# Approximate values from a learned model for real and hypothetical materials

According to ML-HSE, LiFeSe2 (space group No. 122) has an estimated least direct gap with spin-orbit coupling of 2.26 eV. According to ML-r²SCAN, BaSrOSe (space group Cmcm) has a total infrared intensity of 1752 km/mol. At the ML-r²SCAN+rVV10 level, Ca10TePdS5 (space group No. 35) shows an interband ε2 (1.25 eV) of 9.9. According to ML-r²SCAN, FeCo2CuC (space group No. 123) has an interband ε2 (3 eV) of 11.8.